Estimated by a model fitted to DFT

| Compound | Theory | Remark | Work of separation W_sep [J/m2] |
|---|---|---|---|
| C2/m Sb2AsS2(20-1) on Pbcm CaNb2O4(010) | ML-r²SCAN+rVV10 | - | 0.92 |
| Ni3S2(10-11) (R32)/In4Se3(010) (Pnnm) stack | ML-r²SCAN+rVV10 | this method failed a lab check: work of separation | 0.61 |
| P4/nmm LaOF(100) on Pnnm RuSb2(010) | ML-r²SCAN+rVV10 | - | 0.67 |
| Fd-3m MgCu2(111) on Imm2 Cu2GeTe3(010) | ML-r²SCAN+rVV10 | - | 1.35 |